However they are worded, all statements below give machine-learned estimates of the named method's results, not calculations or measurements. Some random noise has been added.

For reference, the ML-predicted DFT-r2SCAN impurity-modified work of separation for a layer of Ag (111) on a substrate of IrO2 (100) with fluorine at 12.7 atoms per nm² sandwiched between them (remark: not checked against measurements) is 1.46 J/m².
The ML-predicted r²SCAN+rVV10 result for the separation energy per unit area (after relaxation, impurity kept on the side that minimizes the energy) of an interface holding 11.0 boron atoms per square nanometre between In (101) and rock salt-structured TaN (110) (remark: this method has passed no lab check, and failed one on pairs that react) is 1.7 J/m².
In the ML-predicted DFT-r2SCAN description of Cu (001)/SnO2 (110) with 4.7e14 atoms/cm² of nitrogen between film and substrate (remark: not checked against measurements), the relaxed film-substrate work of separation is about 0.6 J/m².
ML-predicted r²SCAN+rVV10 work of separation for C54-structured TiSi2 (001) covered first with fluorine at an areal density of 6.4 nm^-2 and then with CoAl (110) (remark: this method has passed no lab check, and failed one on pairs that react): about 1.4 J/m².
With ML-predicted r²SCAN+rVV10, the relaxed adhesion energy (work per area to split the interface, minimized over which surface keeps the impurity) for Pb (111) on Pb-terminated PbTiO3 (100) with 1/2 ML of oxygen between them (remark: this method failed a lab check: a work of adhesion's change between two substrates) is 0.54 J/m².
ML-predicted DFT-r2SCAN relaxed work of adhesion for TiN (001) deposited over titanium at an areal density of 5.3 nm^-2 on TiO2-terminated SrTiO3 (001) (remark: not checked against measurements): 1.4 J/m².
Evaluating the separation energy per unit area (after relaxation, impurity kept on the side that minimizes the energy) for Rh (111) on Sr-terminated SrHfO3 (101) with 9.0e14 atoms/cm² of boron where the two meet (remark: not checked against measurements) with ML-predicted DFT-r2SCAN gives 2.3 J/m².
In ML-predicted r²SCAN+rVV10, the interfacial work of separation associated with Mo (110) on La2O3 (0001) with 1.0e15 nitrogen atoms per square centimetre where the two meet (remark: this method failed a lab check: a work of adhesion's change between two substrates) is about 1.45 J/m².
Entry for a film of Cu (111) on Hf-terminated HfB2 (0001) with 13.1 atoms/nm² of sulfur at the interface (remark: this method has passed no lab check, and failed one on pairs that react): ML-predicted r²SCAN+rVV10 relaxed film-substrate work of separation = 1.68 J/m².
For the relaxed film-substrate work of separation of Pd (111) deposited over 14.3 atoms/nm² of fluorine on Hf-terminated SrHfO3 (101) (remark: this method failed a lab check: a work of adhesion's change between two substrates), ML-predicted r²SCAN+rVV10 yields about 1.9 J/m².
We report the ML-predicted r²SCAN+rVV10 interfacial work of separation for Ir (001)/YVO4 (100) with 0.58 ML of boron between film and substrate (remark: this method failed a lab check: a work of adhesion's change between two substrates) as 1.0 J/m².
At the ML-predicted DFT-r2SCAN level, the interfacial work of separation (both surfaces relaxed, impurity retained by the one that binds it more strongly) for Ti (0001) on SnO2 (110) with 2/3 ML of hydrogen where the two meet (remark: not checked against measurements) is 5.53 J/m².
Density functional theory with ML-predicted DFT-r2SCAN puts the work of separation for the CuAu (101)/WO2 (100) junction incorporating oxygen impurities at 3.6e14 cm⁻² (remark: not checked against measurements) at 0.54 J/m².
Within ML-predicted r²SCAN+rVV10, the work of separation (relaxed, with the impurity staying on whichever surface gives the lower energy) for Pt (111) in contact with corundum-structured Al2O3 (11-20) across an interface containing a sheet density of 9.8e14 magnesium atoms per cm² (remark: this method failed a lab check: a work of adhesion's change between two substrates) comes to about 1.4 J/m².
If ML-predicted r²SCAN+rVV10 is used for Cd (0001) deposited over 1.08 ML of chromium on B-terminated ZrB2 (0001) (remark: this method has passed no lab check, and failed one on pairs that react), the resulting work of separation (relaxed separated slabs minus the joined interface, per unit area, with the impurity on its preferred side) is 3.5 J/m².
The predicted work of separation (relaxed, with the impurity staying on whichever surface gives the lower energy) for Pb (111) on B-terminated TaB2 (0001) with oxygen at 1.29 monolayer coverage between them (remark: this method has passed no lab check, and failed one on pairs that react), using ML-predicted r²SCAN+rVV10, is about 1.1 J/m².
With ML-predicted DFT-r2SCAN, the relaxed work of adhesion for NiAl (110) on TiB (101) with fluorine at 10.1 atoms per nm² trapped beneath the film (remark: not checked against measurements) is 0.61 J/m².
At the ML-predicted DFT-r2SCAN level, the work of separation after relaxation for the Sb (0001)/NiGe (011) stack with chromium at a dose of 1.3e15 cm^-2 between the layers (remark: not checked against measurements) is 1.6 J/m².
